A fitted model's guesses for materials that may not exist (not simulated directly)

With ML-HSE06, we obtain for triclinic C7H9NO2S in P1 an electronic permittivity of 2.67. Calculations on non-crystalline 40SnO2·19.3In2O3·14Ga2O3·26.7HfO2 with ML-r2SCAN (remark: a learned potential made the glass) yield a static dielectric constant of 15.4. With ML-r²SCAN with HSE06's shift, we obtain for non-crystalline As19Se66S15 (remark: a learned potential made the glass; this method failed a lab check) a predicted Tauc gap of 1.58 eV. With ML-r²SCAN+rVV10 with HSE06 band edges, we obtain for V (110)/ilmenite-type MgTiO3 (10−14) an electron barrier of 0.83 eV. With ML-r2SCAN, we obtain for ScNiSiO in P4/nmm a plasma frequency of 4.08 eV. With ML-r²SCAN+rVV10, we obtain for cubic LiMgRhSn in F-43m a predicted band gap of 0.00 eV. With ML-r²SCAN with HSE06 band edges, we obtain for Zr2Pd on ZnO(0001) (remark: this method failed a lab check) an electron barrier of -0.38 eV. With ML-HSE06, we obtain for Ca5Y2O8 in Immm a predicted band gap of 5.16 eV.